Surrogate-model predictions

- 4H-SiC, B_C-F_i pair: ML-estimated HSE06 complex binding energy, B_C(+1) + F_i(+1) → B_C–F_i(+2) 2.4 eV
- monoclinic HfO2, complex of an aluminum atom occupying a hafnium site and sodium substituting for hafnium: ML-estimated HSE06 fixed-charge binding energy (q = -2) 1.06 eV